These calculated values have been blurred a little, so none is exact

According to approximate HSE06, the 1NN complex of an interstitial O atom with a single H interstitial in crystalline InGaZnO4, with Ga and Zn ordered in rows has a (+1/-1) level measured from the valence band maximum of 2 eV.

At the approximate HSE06 level, the Au_Si-Na_i complex in Si-I (remark: at or just beyond a band edge in HSE06) shows a transition level above valence band (+2/+1) of -0.09 eV.

At the approximate HSE06 level, substitutional lanthanum on the aluminum sublattice paired with an oxygen atom at an interstitial site in α-Al2O3 shows a transition level above valence band (+1/0) of 1.45 eV.

At the approximate HSE06 level, lutetium on the hafnium site next to scandium substituting for hafnium in monoclinic HfO2 (P21/c) shows a binding energy (positive if they attract) (Lu_Hf(0) + Sc_Hf(0) → Lu_Hf–Sc_Hf(0)) of 1.31 eV.

At the approximate r2SCAN level, B_int, q = +1 in SiC (4H) shows an energy barrier for diffusion (excluding formation) (within the (0 0 1) plane) of 0.76 eV.

At the approximate HSE06 level, a vacant N site beside O substituting for N in β-Si3N4 (remark: O_N–v_N(-2) has rearranged away from the named sites; the host may rearrange around O_N–v_N(-3)) shows a transition level above valence band (-2/-3) of 5.04 eV.

According to approximate HSE06, the Sr_Hf substitutional defect and the F-on-O substitution side by side in HfZrO4 (Pc) (an ordered alloy) has a E(-1/-3) − E_VBM of 5.2 eV.

According to approximate HSE06, P substituting for Si and the V_O defect on neighbouring sites in hafnon, HfSiO4 has an association energy for P_Si(+1) + v_O(0) → P_Si–v_O(+1) of 1.26 eV.

According to approximate r2SCAN, mobile interstitial Ni, q = +2 in Ga2O3 (β-phase, unpaired electrons: 2) has a migration enthalpy (along [0 1 0]) of 0.17 eV.

At the approximate r2SCAN level, interstitial carbon diffusion in SnO (P4/nmm) (tetragonal, charge -2) (remark: In r2SCAN a form with the displaced host atom further from the guest, or the host further rearranged, lies up to 0.8 eV below the lowest compact form) shows a migration barrier (within the (0 0 1) plane) of 1.49 eV.

At the approximate r2SCAN level, the +2 state of interstitial Ru in AlN (P63mc) (wurtzite) shows a long-range migration barrier (within the (0 0 1) plane) of 3.15 eV.

At the approximate HSE06 level, substitutional P on the C site directly beside N at a site normally held by C in C (Fd-3m) shows a binding energy of the neutral pair of 2.73 eV.

According to approximate HSE06, the Mn_Ga-Li_i complex in wurtzite GaN (P63mc) has a binding energy of the neutral pair of 2.45 eV.

At the approximate HSE06 level, substitutional Zr on the Sc sublattice in cubic Sc2O3 shows an energy of the +1/-1 transition below the conduction band bottom of 0.34 eV.

At the approximate HSE06 level, Cl on Te's site next to a vacancy of Te in zinc-blende ZnTe (remark: the host may rearrange around Cl_Te–v_Te(+1); v_Te can rearrange into a lower defect) shows a binding energy (positive if they attract) (Cl_Te(+1) + v_Te(0) → Cl_Te–v_Te(+1)) of 0.21 eV.

At the approximate HSE06 level, one C atom in place of a host As atom adjacent to a single Zn atom replacing Ga in In0.5Ga0.5As, with In and Ga in alternate (001) planes (the real alloy is mostly random) shows a E_B (neutral) of -0.9 eV.

At the approximate HSE06 level, the F_i defect next to a single Ge atom replacing Zr in monoclinic ZrO2 (remark: Ge_Zr–F_i(+2) can rearrange into a lower defect; Ge_Zr–F_i can rearrange into a lower defect; the host may rearrange around Ge_Zr–F_i(+2)) shows a transition level above valence band (+2/0) of 0.59 eV.

According to approximate HSE06, In_Ga bound to a nearest-neighbour Ga vacancy with charge -3 in zinc-blende GaP (remark: The r2SCAN search in 216 sites also met a path whose top is at only about 2.1 eV) has a migration barrier (in all three dimensions) of 2.34 eV.

According to approximate HSE06, Mg on In's site next to Mg on In's site in bixbyite In2O3 has a binding energy with pair and constituents neutral of 1.86 eV.

According to approximate HSE06, the 1NN complex of the N monovacancy with the S_N substitutional defect in c-BN (remark: S_N–v_N can rearrange into a lower defect) has a E(+2/+1) − E_VBM of 3.11 eV.

According to approximate HSE06, a single Zr atom replacing Si next to an empty O lattice site in α-quartz SiO2 (P3221) (remark: Zr_Si–v_O(+2) may not be converged) has a E(+2/0) − E_VBM of 3.62 eV.

At the approximate HSE06 level, the nearest-neighbour configuration of Y at a site normally held by Zr and La on the Zr sublattice in zircon-type ZrSiO4 shows a binding energy, neutral complex from neutral partners of 0.54 eV.